These calculated values have been blurred a little, so none is exact

cubic Y2O3 (Ia-3), vacancy of O next to interstitial H by approximate hybrid DFT (HSE06) → ε(-/2-) − E_v 5.86 eV
baddeleyite-type hafnium(IV) oxide, defect pair of a substitutional Ta impurity at the Hf site and a substitutional Sc impurity at the Hf site by approximate hybrid DFT (HSE06) → ε(+/0) − E_v 0.51 eV
aluminium nitride, defect pair of a substitutional Zr impurity at the Al site and a substitutional Mg impurity at the Al site by approximate hybrid DFT (HSE06) → ε(0/-) − E_v 5.05 eV
c-boron monoarsenide, defect pair of a vacancy on the As sublattice and a substitutional C impurity at the As site by approximate hybrid DFT (HSE06) (remark: C_As–v_As(0) can rearrange into a lower defect; at or just beyond a band edge in HSE06) → ε(+/0) − E_v -0.2 eV
alpha-aluminum(III) oxide, defect pair of a substitutional Zr impurity at the Al site and a substitutional Hf impurity at the Al site by approximate hybrid DFT (HSE06) (remark: some electrons of Hf_Al–Zr_Al(-3) may be the host's own) → ε(2-/3-) − E_v 8.62 eV
4H-carborundum (P6_3mc, hexagonal), vacancy on the Si sublattice by approximate hybrid DFT (HSE06) (remark: v_Si can rearrange into a lower defect) → ε(2-/3-) − E_v 2.93 eV
molybdenite (moly disulfide) (P6_3/mmc, hexagonal), defect pair of a substitutional Ta impurity at the Mo site and a substitutional P impurity at the S site by approximate hybrid DFT (HSE06) → ε(0/-) − E_v -0.09 eV
α-tin(II) oxide, defect pair of a substitutional Na impurity at the Sn site and a substitutional In impurity at the Sn site by approximate hybrid DFT (HSE06) → ε(0/2-) − E_v 0.06 eV
zircon-type hafnium(IV) silicate, defect pair of Si on the Hf site and a substitutional La impurity at the Hf site by approximate hybrid DFT (HSE06) (remark: the host may rearrange around La_Hf–Si_Hf(+1)) → ε(2+/+) − E_v -0.52 eV
β-gallium sesquioxide, defect pair of a substitutional Zn impurity at the Ga site and a substitutional S impurity at the O site by approximate hybrid DFT (HSE06) → ε(3+/+) − E_v 1.53 eV
HfZrO4 (Pc), W on Hf's site next to a vacancy of O, an ordered alloy by approximate hybrid DFT (HSE06) → ε(3+/2+) − E_v 3.27 eV
zinc-blende GaAs (F-43m), Cu on Ga's site next to Si on As's site by approximate hybrid DFT (HSE06) (remark: Cu_Ga–Si_As can rearrange into a lower defect) → ε(-/2-) − E_v 0.46 eV
bixbyite In2O3 (Ia-3), N on O's site next to Sn on In's site by approximate hybrid DFT (HSE06) → ε(+/0) − E_v 1.21 eV
magnesium monoxide, defect pair of a substitutional Na impurity at the Mg site and a substitutional N impurity at the O site by approximate hybrid DFT (HSE06) → ε(3+/0) − E_v 0.64 eV
zirconium(IV) silicate (I4_1/amd, tetragonal), defect pair of a substitutional N impurity at the O site and a substitutional La impurity at the Zr site by approximate hybrid DFT (HSE06) (remark: La_Zr–N_O(+5) may not be converged; La_Zr–N_O(+4) may not be converged; the host may rearrange around La_Zr–N_O(+4); the host may rearrange around La_Zr–N_O(+5)) → ε(5+/4+) − E_v 0.48 eV
cubic diamond (carbon), defect pair of an O substitutional and a Mg substitutional by approximate hybrid DFT (HSE06) → ε(+/0) − E_v 1.57 eV
alpha-quartz silicon(IV) oxide, defect pair of a H interstitial and a substitutional Mg impurity at the Si site by approximate hybrid DFT (HSE06) (remark: the host may rearrange around Mg_Si–H_i(+1)) → ε(+/0) − E_v 1.37 eV
fluorite calcium difluoride, vacancy on the Ca sublattice by approximate hybrid DFT (HSE06) (remark: the host may rearrange around v_Ca(0)) → ε(0/-) − E_v 1.3 eV
baddeleyite (zirconium(IV) oxide), defect pair of a substitutional Y impurity at the Zr site and a substitutional Mg impurity at the Zr site by approximate hybrid DFT (HSE06) → ε(0/-) − E_v 0.88 eV
zinc-blende Si0.5Ge0.5, defect pair of a vacancy on the Si sublattice and a substitutional P impurity at the Ge site, ordered arrangement of the alloy atoms by approximate hybrid DFT (HSE06) → ε(-/2-) − E_v 0.53 eV
germanium, defect pair of a Sb substitutional and a P substitutional by approximate hybrid DFT (HSE06) → ε(2+/0) − E_v 0.45 eV
α-quartz germanium(IV) oxide (P3_121, trigonal), defect pair of a vacancy on the O sublattice and a substitutional N impurity at the O site by approximate hybrid DFT (HSE06) (remark: N_O–v_O(+2) has rearranged away from the named sites; a lower state of N_O–v_O(+2) may be missing; N_O–v_O(+1) has rearranged away from the named sites) → ε(2+/+) − E_v 1.13 eV
cubic Sc2O3 (Ia-3), Al on Sc's site next to N on O's site by approximate hybrid DFT (HSE06) (remark: the host may rearrange around Al_Sc–N_O(+3)) → ε(3+/2+) − E_v 1.4 eV
diamond cubic Si (Fd-3m), Ag on Si's site next to interstitial H by approximate hybrid DFT (HSE06) → ε(+/0) − E_v -0.2 eV
wurtzite GaN (P63mc), Be on Ga's site next to Fe on Ga's site by approximate hybrid DFT (HSE06) → ε(0/-) − E_v 0.18 eV
CuAu-I ordered InGaAs2 (P-4m2), Sn on In's site next to interstitial H, an ordered alloy by approximate hybrid DFT (HSE06) → ε(2+/0) − E_v 0.47 eV
tungstenite (tungsten(IV) sulfide) (P6_3/mmc, hexagonal), defect pair of a H interstitial and a vacancy on the S sublattice by approximate hybrid DFT (HSE06) → ε(+/0) − E_v 0.32 eV
aluminium arsenide, defect pair of a vacancy on the Al sublattice and a substitutional Be impurity at the Al site by approximate hybrid DFT (HSE06) (remark: the host may rearrange around Be_Al–v_Al(0); Be_Al–v_Al can rearrange into a lower defect) → ε(0/2-) − E_v 1.29 eV
hexagonal lanthanum sesquioxide, defect pair of a substitutional Zr impurity at the La site and a substitutional Ge impurity at the La site by approximate hybrid DFT (HSE06) (remark: the host may rearrange around Ge_La–Zr_La(+3)) → ε(3+/2+) − E_v 0.66 eV
hexagonal boron nitride, defect pair of a substitutional Si impurity at the B site and a substitutional C impurity at the N site by approximate hybrid DFT (HSE06) → ε(+/0) − E_v 1.2 eV
red copper oxide (Pn-3m, cubic), defect pair of a H interstitial and a substitutional Mg impurity at the Cu site by approximate hybrid DFT (HSE06) (remark: the host may rearrange around Mg_Cu–H_i(+1); the host may rearrange around Mg_Cu–H_i(0)) → ε(+/0) − E_v 0.39 eV
gallium monophosphide, defect pair of a substitutional Mg impurity at the Ga site and a substitutional Cd impurity at the Ga site by approximate hybrid DFT (HSE06) → ε(0/-) − E_v -0.13 eV